Surrogate-model predictions for known or invented materials (not simulated directly).

With ML-r²SCAN, we obtain for trigonal CaBi2ZrS6 (P-3m1) an electron mass (along c) of 3.7 m_e.